Estimates for ideal, clean interfaces

I41/amd Mo2N(101) on Fd-3m HfMo2(110)
functional: ML-estimated r²SCAN+rVV10
work of separation: 5.09 J/m²